Output of a DFT surrogate

MgScCrS4 (Imma) was studied in ML-r²SCAN, where its electron effective mass m* equals 0.81 m₀.
Fddd SrN6(011) on P3221 SiO2(01-11) was studied in ML-r2SCAN+rVV10 with HSE06 band edges, where its valence band lineup (SrN6 measured from SiO2) equals 2.05 eV.
Within ML-r²SCAN, Cu and Mn on each other's sites in orthorhombic Cu2MnTe3 (No. 44) (charge: 0) is found to have a formation energy of a close antisite pair of 0.06 eV.
triclinic LiHC2O2 (No. 2) was studied in ML-r2SCAN+U, where its average linear thermal expansivity at room temperature equals 20.2 10⁻⁶/K.
Within ML-r²SCAN, Ta0.72Al0.21Ga0.07O2.22 glass (remark: a learned potential made the glass) is found to have an estimated gap with tail states of 3.65 eV.
monoclinic In2GeF8 (No. 12) was studied in ML-r2SCAN+rVV10, where its m_h* equals 2.39 m₀.
Within ML-r2SCAN, quasi-harmonic to first order, monoclinic Sc2In3Ge2N2 (No. 6) is found to have a r2SCAN-calculated average linear thermal expansivity at room temperature of 13.1 10⁻⁶/K.
monoclinic Rb2WO2Br4 (No. 12) was studied in ML-r²SCAN, where its electron effective mass m* equals 2.9 m₀.